Approximate values: calculated results with some random noise added.

Question: For the Σ3(111) GB in Cu with one vacancy at the large-volume site and one at the small-volume site, in a 3× supercell, what is the ΔE_seg per defect in approximate r2SCAN (Ansatz, relaxing)? Answer: 0.1 eV.
Method: approximate HSE06 (Ansatz, on a learned potential's structure, coarse mesh); property: ΔE_seg per defect; structure: a (10-13) GB in Ru with S inserted in interstice 1; value: about -1.6 eV.
We report the approximate r2SCAN (VASP, on a learned potential's structure, cutoff ev: 450, mesh ang: 32, semicore: True) ΔE_seg per defect for a Σ5(310) grain boundary in Mo with O at interstitial site 1 (2-fold supercell) as -2.14 eV.
Density functional theory with approximate r2SCAN (Ansatz, on a learned potential's structure, coarse mesh) puts the ΔE_seg per defect for a Σ3(111) grain boundary in Mo with O for its roomy atom, in a 2-fold cell at -1.97 eV.
Method: approximate r2SCAN meta-GGA; property: ΔE_seg per defect; structure: a Σ13(134) GB in copper with a substitutional sulfur solute at the expanded site; value: -0.83 eV.
The approximate r2SCAN (VASP, on a learned potential's structure, cutoff ev: 450, mesh ang: 32, semicore: True) result for the ΔE_seg per defect of a (10-14) GB in Ru with C inserted in interstice 1 is about -2.00 eV.
Based on approximate r2SCAN meta-GGA, the ΔE_seg per defect for a 3-fold supercell of the Σ5(310) molybdenum grain boundary with one atom removed from the most crowded site is estimated at about -0.1 eV.
For a system consisting of a (10-12) grain boundary in Ru with S for its roomy atom, the approximate LDA (Quantum ESPRESSO, on a learned potential's structure, mesh ang: 32) ΔE_seg per defect is -0.67 eV.
In this work, the ΔE_seg per defect for the Σ = 11 (113) boundary in iridium with sulfur segregated to the large-volume substitutional site at the approximate r2SCAN meta-GGA level is about -1.23 eV.
With approximate r2SCAN meta-GGA, the ΔE_seg per defect for a Σ5(310) grain boundary in Co with S in hole 1 and B in hole 3 is about -1.80 eV.
With exchange and correlation described by approximate r2SCAN (Ansatz, relaxing), the ΔE_seg per defect for the Ru (10-13) GB with a vacancy at the compressed site is about -1.05 eV.
In the case of a (10-13) grain boundary in ruthenium with carbon occupying interstice 1 and replacing the host atom at the compressed site, the ΔE_seg per defect from approximate r2SCAN meta-GGA is -0.2 eV.
Using approximate r2SCAN (VASP, on a learned potential's structure, mesh ang: 32), we find that the ΔE_seg per defect for the Mo Σ7(123) GB with interstitial C at site 3 is -1.68 eV.
For the ΔE_seg per defect of a Σ5(210) Ir grain boundary with H at interstitial sites 1 and 2 (2-fold supercell), approximate r2SCAN (VASP, on a learned potential's structure, coarse mesh) yields about -0.64 eV.
With the approximate r2SCAN (VASP, on a learned potential's structure, coarse mesh) functional, the ΔE_seg per defect for a Σ5(210) grain boundary in Mo with O for its tight atom works out to -2.5 eV.
Density functional theory with approximate r2SCAN (Ansatz, on a learned potential's structure, mesh ang: 32) puts the ΔE_seg per defect for the Σ13(320) Mo GB (variant 2) with C_i in cavity 1 at -2.1 eV.
The ΔE_seg per defect that approximate r2SCAN (Ansatz, on a learned potential's structure, mesh ang: 31.5) assigns to a Σ17(410) grain boundary in Cu with O for its roomy atom is -0.8 eV.
The ΔE_seg per defect that approximate HSE06 (Ansatz, on a learned potential's structure, mesh ang: 24) assigns to the Mo Σ3(111) GB with interstitial S at site 1 is about -2.57 eV.
